Neural-network predictions for known or invented materials (not calculations).

Calculations on K6Ba3CoB6Se16 in P-4 with ML-r²SCAN+rVV10 yield a mean electron mass of 8.8 m_e. Calculations on CrGaO4Zn in No. 74 with ML-r²SCAN+U yield a mean electron mass of 0.47 m_e. Calculations on CdClLiTe in No. 24 with ML-r²SCAN+rVV10 yield a mean electron mass of 0.29 m_e. With ML-r2SCAN, we obtain for BaNb2O6 in No. 162 a mean electron mass of 3.4 m_e. With ML-r²SCAN+rVV10, we obtain for ABW-type AlO4RbSi a mean electron mass of 0.47 m_e. With ML-r2SCAN, we obtain for ZnInAl4As5Te in Pmc21 a mean electron mass of 0.264 m_e. Calculations on CeLiNaS3 in No. 148 with ML-r²SCAN, without spin-orbit coupling, over all directions yield a mean electron mass of 36 m_e. With ML-r²SCAN+U, we obtain for CeO14P5 in No. 53 a mean electron mass of 48 m_e. With ML-r²SCAN+rVV10, we obtain for KCrHfSe4 in P2/m a mean electron mass of 0.77 m_e. Calculations on LaSmSiO5 in C2/c with ML-r²SCAN+rVV10 yield a mean electron mass of 1.53 m_e. Calculations on BaCa2O12Zn6 in No. 12 with ML-r²SCAN+U yield a mean electron mass of 0.87 m_e. With ML-r²SCAN+rVV10, we obtain for C21H14V2O in No. 4 a mean electron mass of 11.9 m_e. Calculations on KBa2LaF8 in I4/mmm with ML-r2SCAN yield a mean electron mass of 10.1 m_e. Calculations on CuK5MgSi3Sn2 in No. 160 with ML-r2SCAN yield a mean electron mass of 0.51 m_e. Calculations on As4N4I8 in P42/n with ML-r²SCAN+rVV10 yield a mean electron mass of 1.00 m_e. Calculations on BaGa4O8Sr in No. 14 with ML-HSE06 with spin-orbit coupling where it matters yield a mean electron mass of 0.37 m_e.